Machine-learning estimates, not calculations

We ran ML-HSE on strontium on the hafnium site next to a potassium interstitial defect in baddeleyite-type HfO2 (remark: shallow levels aren't counted) and found that its transition level ε(+/-) measured from the VBM is 1.06 eV.
When magnesium on the aluminum site next to strontium on the aluminum site in α-Al2O3 [No. 167] is calculated with ML-HSE, the pairing energy ((Mg_Al-Sr_Al)′′ from Mg_Al′ + Sr_Al′, isolated defects minus complex) is -0.44 eV.
We ran estimated HSE on a cobalt interstitial defect next to interstitial silicon in 3C-SiC [No. 216] and found that its pairing energy (E_F = E_v + E_g/2, isolated defects minus complex) is -0.73 eV.